Provenance: each value below was estimated by a machine-learned model emulating the named method, and none was calculated or measured. Some random noise has been added.

The ML-predicted r2SCAN result for the dopant segregation energy of the Nb_i defect where ErPt3 meets SiGe(001) (remark: an idealized interface) is -2.21 eV.
Within the ML-predicted HSE06 approximation, the defect-defect binding energy for Ni occupying one Ge site adjacent to P on the Ge sublattice in SiGe (F-43m) (remark: all defects neutral) takes the value 1.2 eV.
Note that the ML-predicted r2SCAN dopant segregation energy for one In atom in place of a host Ge atom at the boundary between Ge(001) and a film of amorphous TiZrO4 (remark: an idealized interface; a learned potential made the glass) is about 0.0 eV.
If you need the defect-pair binding energy (all species neutral, positive for attraction) for the B_i defect and an extra vanadium atom between lattice sites on neighbouring sites in Si, ML-predicted HSE06 gives 1.6 eV.
In ML-predicted r2SCAN, the segregation energy (negative when the best interface site is more stable than a site inside the semiconductor) associated with the Rh (fcc)/Si(111) heterointerface hosting Co at an interstitial site (remark: an idealized interface) is about -1.70 eV.
The entry for a single Fe interstitial at the interface that Ge(001) forms with Re (remark: an idealized interface) records the ML-predicted r2SCAN dopant segregation energy (positive if the dopant prefers the semiconductor interior to every interface site) as -3.0 eV.
Based on ML-predicted HSE06, the binding energy (cost of moving the two defects far apart, all species neutral) for the S_C substitutional defect and Ag at an interstitial site in adjacent positions in the C (Fd-3m) lattice is estimated at 1.4 eV.
In this work, the best-site segregation energy for amorphous Ta0.7La0.3O2.2 on Si(001) with one Ta atom in an interstitial position at the interface (remark: an idealized interface; a learned potential made the glass) at the ML-predicted r2SCAN level is -0.2 eV.
ML-predicted HSE06 binding energy for interstitial Ag adjacent to a single C atom replacing Si in SiGe, ordered as zinc blende (the real alloy is random) (remark: all defects neutral): -0.02 eV.
When the dopant-decorated vacancy P2S2V in Ge (remark: all defects neutral) is treated with ML-predicted HSE06, the total binding energy is about 7.39 eV.
The ML-predicted HSE06 prediction for the binding energy (separated minus paired, all defects neutral) of interstitial Sc next to the Ru-on-La substitution in La2O3 is about 4.0 eV.
Within the ML-predicted r2SCAN approximation, the dopant segregation energy (best interface site relative to the semiconductor interior, negative if the interface is preferred) for the ScSi/Ge(110) heterointerface hosting the Ti_i defect (remark: an idealized interface) takes the value -3.3 eV.
Within the ML-predicted HSE06 approximation, the pair dissociation energy (energy needed to split the neutral pair into isolated neutral defects) for an extra Ni atom between lattice sites and substitutional N in adjacent positions in the Si lattice takes the value 1.0 eV.
For the W(110)/Co2Si-type Ni2Si(210) interface with H at 12.9 atoms per nm² (remark: this method has passed no lab check, and failed one on pairs that react), we find the ML-predicted r2SCAN+rVV10 interfacial work of separation (both surfaces relaxed, impurity retained by the one that binds it more strongly) to be 2.33 J/m2.
This section concerns the nearest-neighbour configuration of a single Ta interstitial and interstitial Cl in rutile GeO2, whose neutral-pair binding energy in ML-predicted HSE06 is 3.4 eV.
ML-predicted HSE06 pair stabilization energy (energy saved by combining two neutral defects into a neutral complex) for monolayer WS2 containing Ga substituting for W and the Sb_W substitutional defect as nearest neighbours: 1.3 eV.
Here the neutral-interstitial binding energy for germanium containing interstitial Co attached to the AsV cluster is given by ML-predicted HSE06 as 3.1 eV.
In the ML-predicted HSE06 description of substitutional Al on the Si site with one Al atom in place of a host Si atom as its nearest neighbour in Si (Fd-3m), the defect-pair binding energy (all species neutral, positive for attraction) is about 0.0 eV.
